crystal, symmetry, system, theory, remark, result
"Cu₂SiS₃(010)/KTbS₂(0001), fit 2", -, -, ML-r²SCAN+rVV10 with HSE06 band edges, 4f levels left out, ΔEv (Cu₂SiS₃ relative to KTbS₂) -1.58 eV
calcium iron rhodium boride Ca₂FeRh₄B₄, Fmmm, -, "ML-r²SCAN, quasi-harmonic to first order", -, r²SCAN orientation-averaged coefficient of linear thermal expansion at room temperature 8.1 ppm/°C
amorphous Mg58Zr38Ti4 oxide, -, -, ML-r²SCAN+rVV10, a learned potential made the glass, modulus of elasticity 131 GPa
Al4Zn10Au25N, P4/mmm, (113) surface, ML-r2SCAN, -, surface energy 0.89 J/m²
barium lanthanum oxide BaLa₂O₄, Cmcm, -, ML-r2SCAN, -, "average lattice thermal conductivity κL at room temperature without isotope scattering (Boltzmann transport equation, r2SCAN) 3.3 W/(m K)"
Ho, P6/mmm, dilute Cr solute, ML-r2SCAN, -, solution energy relative to the elemental solute 0.84 eV
ReSiB₃As₄(11-21) surface, P3m1, from the bulk band edges, ML-r2SCAN, -, VBM depth below vacuum 4.95 eV
potassium cesium dysprosium bromide K₂CsDyBr₆, Fm-3m, -, ML-GW (G0W0 from r²SCAN), 4f levels left out, estimated energy gap 7.29 eV
W₂C(101)/BaSnO₃(110) junction, -, -, ML-r²SCAN+rVV10, this method failed a lab check, interface separation energy 2.93 J/m²
aluminum tin antimonide AlSn₃Sb₃, P3m1, -, ML-r2SCAN, -, incompressibility 40.8 GPa
AlZnAgPd intermetallic, I4₁/amd, -, "ML-r²SCAN, from the Fermi surface", -, direction-averaged plasma frequency 7.77 eV
Co3Te4, Fmm2, -, ML-r2SCAN, -, resistivity ρ at 300 K 60 μΩ-cm
MoSi₂/β-Ga₂O₃(100) metal-semiconductor junction, -, -, ML-r²SCAN with HSE06 band edges, this method failed a lab check, barrier height ΦBn 0.41 eV
gallium tantalum oxide GaTaO₄, Pbcn, (1 2 0) surface, ML-r²SCAN+U, -, VBM depth below vacuum 7.78 eV
RbUO₂(NO₃)₃, P2₁/c, -, ML-r2SCAN, -, εs 5.07
hafnium manganese germanide HfMn₆Ge₆, P6/mmm, -, ML-r2SCAN, -, average linear thermal expansion coefficient at room temperature 12.1 ppm/°C